Learned estimates of DFT results for materials that may not exist (not simulated directly).

Calculations on Pb3Cu on amorphous ZrO2 with ML-r2SCAN meta-GGA (remark: a learned potential made the glass; this method failed a lab check) yield an effective work function of 4.16 eV.

Calculations on P21/c TaON(100) on I-42m Ag2BaGeS4(001), fit 2 with ML-r²SCAN+rVV10 with HSE06 band edges yield a valence offset (film less substrate) of -1.94 eV.

With ML-r2SCAN meta-GGA, we obtain for SrGa2Al4 (space group Cmmm) a plasma frequency of 6.14 eV.

With ML-r²SCAN+rVV10, we obtain for aluminum silicon bismuth oxide glass (Si/(Al+Si+Bi) = 0.36, Bi/(Al+Si+Bi) = 0.12) (remark: a learned potential made the glass) a formation energy of -2.90 eV/atom.

Calculations on trigonal IrO₁₂PoV₂W₂ (space group P3m1, no. 156) with ML-r2SCAN meta-GGA yield a formation energy of -1.99 eV/atom.

Calculations on the β-Ga₂O₃ (100)/LaPt₂ interface with ML-r2SCAN meta-GGA yield an interface energy of -1.48 J/m².

With ML-r2SCAN meta-GGA, we obtain for orthorhombic CaO₃Sn₂ (space group Cmcm, no. 63) a static dielectric constant of 11.1.

Calculations on Si₀.₅₅₄N₀.₄₄₆:H glass (17 at.% H, density 2.305 g/cm³) with ML-r2SCAN meta-GGA (remark: a learned potential made the glass) yield a static dielectric constant of 8.4.

With ML-r2SCAN meta-GGA, we obtain for TaPd2 on InGaP2(110) an interface energy of 0.47 J/m².

Calculations on orthorhombic BiLuSe₇Ti₂ (space group Ima2, no. 46) with ML-r²SCAN+U yield a formation energy of -1.17 eV/atom.

Calculations on orthorhombic In₂₄O₅₆TaV₇ (space group Fmm2, no. 42) with ML-r2SCAN meta-GGA yield a predicted band gap of 1.84 eV.

Calculations on SiO₂/HfO₂ (amorphous, dipole layer: Tm oxide, cation dose: 3.6×10¹⁴/cm²) with ML-r2SCAN meta-GGA (remark: a learned potential made the glass; this method failed a lab check; the HfO2 is largely crystalline) yield a threshold shift of -0.244 V.